tetragonal NpPS4 (space group #142) | ML-r2SCAN shifted to the HSE06 gap | birefringence at 589 nm: 0.081
cubic NiRhIrGe (space group #216) | ML-r2SCAN meta-GGA | interband ε2 (3 eV): 16.2
trigonal Rb3NaCa2F9 (space group #164) | ML-r2SCAN meta-GGA | mean phonon frequency: 178 cm-1
hexagonal Pd2GaTe (space group #187) | ML-r2SCAN meta-GGA | elastic constant (C13): 87 GPa
Re(0001) on SrO(001) (rock salt structure) | ML-r2SCAN+rVV10 (remark: this method failed a lab check) | work of adhesion (at most twice the metal's surface energy): 0.97 J/m²
tetragonal Cr2NiAl (space group #123) | ML-r2SCAN meta-GGA | reflectance (550 nm): 50.5 %
rhombohedral Cs3Ag3P2 (space group #166), T = 300 K | ML-r2SCAN+rVV10 | lattice thermal diffusivity: 0.51 mm²/s
rhombohedral ZrS2 (space group #166), Nb_{Zr} | ML-r2SCAN+rVV10 with HSE06 band edges (remark: further charges may be stable) | transition level below conduction band (+1/0): 0.63 eV
monoclinic Nd4Ti3Sn3O18 (space group #8) | ML-HSE06, on the structure from r2SCAN, of the electrons alone, at long wavelengths | refractive index: 2.12
orthorhombic SrNiSi3 (space group #65) | ML-r2SCAN meta-GGA | Debye temperature: 509 K
orthorhombic La12ZnNi5 (space group #71) | ML-r2SCAN meta-GGA | resistivity times mean free path along best axis: 25.8 ×10⁻¹⁶ Ω m²
Ga2InSn (space group R-3m) | ML-r2SCAN meta-GGA | interband ε2 (1 eV): 51.5
Ca4Bi2O9 (space group R-3c) | ML-HSE06 hybrid DFT | estimated least direct gap with spin-orbit coupling: 3.04 eV
NdAu2Si2 (space group I4/mmm) | ML-r2SCAN meta-GGA | hydrostatic bulk modulus: 123 GPa
orthorhombic Ag14ZnPt (space group #38) | ML-r2SCAN meta-GGA | mean interband ε2 from 800 to 2500 nm: 33.7
monoclinic CsCuSe3 (space group #15), T = 300 K | ML-r2SCAN+rVV10 | lattice thermal conductivity: 0.62 W/(m K)
monoclinic ZrPdSi3 (space group #10) | ML-r2SCAN meta-GGA | interband ε2 (1.25 eV): 29.0
rhombohedral Rb2Ta6VCl18 (space group #148) | ML-r2SCAN+U | hydrostatic bulk modulus: 29 GPa
orthorhombic Rb2HCl (space group #63) | ML-r2SCAN+rVV10 shifted to the HSE06 gap | birefringence at long wavelengths: 0.0098
hexagonal PrPtP (space group #187) | ML-r2SCAN meta-GGA | reflectance (550 nm): 39.5 %
hexagonal Ta2CuPd3 (space group #194) | ML-r2SCAN meta-GGA | spin polarisation at Fermi level: -1 %
monoclinic CaSc2IrO6 (space group #14) | ML-r2SCAN meta-GGA | mean field temperature: 21.0 K
melilite Sr2CoSi2O7 | ML-r2SCAN+U and HSE06 | size of hydrostatic d: 0.02 pC/N
triclinic C6H8Li2O4 (space group #2) | ML-DD-r2SCANH with spin-orbit coupling | excess of the least direct gap over the band gap by DD-r2SCANH: 0.037 eV